Estimates for ideal, clean interfaces

Within surrogate r2SCAN+rVV10, a film of Cs(100) on BP(100) (remark: this method failed a lab check: work of separation) is found to have a work of separation of 1.69 J/m².

C2/m NbSb2(001) on Cmc21 Zn2PN3(100) was studied in surrogate r2SCAN+rVV10 (remark: this method failed a lab check: work of separation), where its work of separation equals 1.76 J/m².

Within surrogate r2SCAN+rVV10, a film of LaRh(010) on BiI3(01-12) (remark: this method failed a lab check: work of separation) is found to have a work of separation of 1.5 J/m².

Within surrogate r2SCAN+rVV10, a film of Cu3Sn(001) on TiSb2(101) is found to have a work of separation of 1.41 J/m².

Within surrogate r2SCAN+rVV10, a film of RhSi(100) on BaS(100) (remark: this method failed a lab check: work of separation) is found to have a work of separation of 1.39 J/m².

Within surrogate r2SCAN+rVV10, R-3m PtCoO2(11-20) on I4/mmm Na2HgO2(001) (remark: this method failed a lab check: work of separation) is found to have a work of separation of 0.94 J/m².

Pnma Cr3C(010) on P-31c Ti3O(0001) was studied in surrogate r2SCAN+rVV10, where its work of separation equals 5.8 J/m².

Within surrogate r2SCAN+rVV10, R-3m PdCoO2(0001) on P213 PdGa(100) is found to have a work of separation of 3.99 J/m².

a film of RuO2(100) on LaPt2(110) was studied in surrogate r2SCAN+rVV10, where its work of separation equals 3.62 J/m².

Within surrogate r2SCAN+rVV10, the Sr(001)/diamond-structured C(001) interface (remark: this method failed its lab check) is found to have a work of separation of 1.79 J/m².

Within surrogate r2SCAN+rVV10, the In(101)/LiGaO2(100) interface (remark: this method failed a lab check: a work of adhesion's change between two substrates) is found to have a work of separation of 1.25 J/m².

a film of Pt(111) on Rb2Se(110) was studied in surrogate r2SCAN+rVV10 (remark: this method failed a lab check: work of separation), where its work of separation equals 1.22 J/m².

Within surrogate r2SCAN+rVV10, a film of TaN(11-20) [P-62m] on cubic CsPbBr3(100) (remark: this method failed a lab check: work of separation) is found to have a work of separation of 0.48 J/m².

a film of Co2Al9(001) on Ir3Ge7(100) was studied in surrogate r2SCAN+rVV10, where its work of separation equals 2.7 J/m².

Within surrogate r2SCAN+rVV10, a film of IrO2(110) on Ti4O5(001) is found to have a work of separation of 4.46 J/m².

Within surrogate r2SCAN+rVV10, a film of MoGe2(001) on Co2FeSi(110) is found to have a work of separation of 3.69 J/m².

Within surrogate r2SCAN+rVV10, a film of Ba2Nb5O9(001) on Ca4As2O(001) (remark: this method failed a lab check: work of separation) is found to have a work of separation of 0.93 J/m².

I4/m Nb4N5(100) on Fm-3m Rb2SnCl6(111) was studied in surrogate r2SCAN+rVV10 (remark: this method failed a lab check: work of separation), where its work of separation equals 1.52 J/m².

Within surrogate r2SCAN+rVV10, Im-3m Ta(110) on Fm-3m HgF2(100) (remark: this method failed a lab check: work of separation) is found to have a work of separation of 4.97 J/m².

a film of LiB3O5(100) on Ga7Te10(01-12) was studied in surrogate r2SCAN+rVV10, where its work of separation equals 0.6 J/m².

Within surrogate r2SCAN+rVV10, a film of HfC(100) on V3S(100) is found to have a work of separation of 3.28 J/m².

a film of NbSe2(0001) on Zr3Al3C5(0001) was studied in surrogate r2SCAN+rVV10, where its work of separation equals 2.53 J/m².

a film of FePt(001) on SrNb4O6(001) was studied in surrogate r2SCAN+rVV10, where its work of separation equals 1.72 J/m².

a film of bcc W(110) on CuBSe2(101) was studied in surrogate r2SCAN+rVV10 (remark: this method failed a lab check: work of separation), where its work of separation equals 2.64 J/m².

a film of PdCu3(100) on tetragonal YSi2(101) was studied in surrogate r2SCAN+rVV10, where its work of separation equals 2.88 J/m².

Within surrogate r2SCAN+rVV10, Pm-3n V3Sn(100) on I-43d Y2C3(110) is found to have a work of separation of 2.88 J/m².

Within surrogate r2SCAN+rVV10, a film of Pb(110) on NbB2(11-20) is found to have a work of separation of 1.65 J/m².

Within surrogate r2SCAN+rVV10, a film of Zn(0001) on hexagonal Si3N4(10-10) (remark: this method failed a lab check: work of separation) is found to have a work of separation of 1.69 J/m².

Within surrogate r2SCAN+rVV10, a film of GaP(110) on C-type Pr2O3(110) is found to have a work of separation of 1.53 J/m².

Within surrogate r2SCAN+rVV10, Pm-3m VIr3(100) on Pm-3n Nb3Au(100) is found to have a work of separation of 5.73 J/m².

a film of YB12(100) on Sr4P2O(001) was studied in surrogate r2SCAN+rVV10 (remark: this method failed a lab check: work of separation), where its work of separation equals 1.23 J/m².

a film of Pt2Si(100) on ThOS(001) was studied in surrogate r2SCAN+rVV10 (remark: this method failed a lab check: work of separation), where its work of separation equals 1.1 J/m².